Machine-learning estimates, not calculations

ML-predicted r²SCAN+rVV10 predicts that the tetragonal WB(112)/orthorhombic NbB(111) interface has a work of separation of 5.1 J/m².
ML-predicted r²SCAN+rVV10 predicts that the hexagonal PdTe(10-10)/cubic FeNi3(100) interface has a work of separation of 2.5 J/m².